According to ML-DFT (r2SCAN), Bi2Pd8Si in No. 12 has an abs. cross section per particle volume (small sphere in water, 700–1350 nm) of 5.0 μm²/μm³.